Please note that all values here are machine-learned estimates of the indicated method's results, not actual calculations or measurements. Some random noise has been added.

The predicted binding energy for the 1NN complex of an interstitial Mn atom with Cd occupying one Si site in silicon (remark: all defects neutral), using surrogate HSE06, is 1.97 eV.
Property: best-site segregation energy; system: the Sc interstitial sitting between the ScB2 (relaxed from COD 1510831) film and the SiGe(001) surface (remark: an idealized interface); surrogate r2SCAN value: -1.7 eV.
Going by surrogate HSE06, the pair binding energy (neutral charge states, negative if unbound) for S at a site normally held by Ge and substitutional Fe on the Si site on neighbouring sites in SiGe (F-43m) should be 1.9 eV.
For a complex of Ba substituting for Al and the Al monovacancy at nearest-neighbour separation in α-Al2O3 (remark: all defects neutral), the pairwise binding energy expected from surrogate HSE06 is about 0.7 eV.
Estimated pair binding energy (energy of the isolated neutral defects minus that of the neutral pair) for the nearest-neighbour configuration of substitutional Sb on the Zn site and substitutional Li on the Zn site in ZnSe (F-43m) (surrogate HSE06): about 2.74 eV.
Property: relaxed interfacial work of separation; system: Ni(111)/ZnAl2O4(001) (spinel structure) with 10.8 atoms/nm² of O between film and substrate (remark: not checked against measurements); surrogate r2SCAN value: about 0.9 J/m².
With exchange and correlation described by surrogate r2SCAN, the interface segregation energy (referenced to the dopant inside the semiconductor, negative if the best interface site attracts it) for a single S atom replacing Si sitting between the WGe2 film and the Si(110) surface (remark: an idealized interface) is -1.9 eV.
With the surrogate HSE06 functional, the defect binding energy (pair and separate parts all uncharged, positive means bound) for a defect pair in ZnO with a single Br atom replacing O next to Na at an interstitial site works out to 0.0 eV.
